Learned estimates of DFT results (not simulated directly)

formula, symmetry, case, functional, result
triclinic Ca4In2Cu3Ge8As3, No. 1, -, ML-r2SCAN meta-GGA, Poisson's coefficient ν 0.280
monoclinic SrAu2(SO4)4, No. 12, -, ML-r2SCAN meta-GGA, estimated spin-orbit-corrected direct band-gap energy 2.34 eV
Y2Bi4Te2W4O27, Pcca, "neutral O vacancy, O-rich", ML-r2SCAN+rVV10, variation of the total magnetic moment 0.00 μ_B
monoclinic SrInTcRhCl12, No. 6, -, ML-r2SCAN+rVV10, electron effective mass mn* (density of states) 9.7 m_0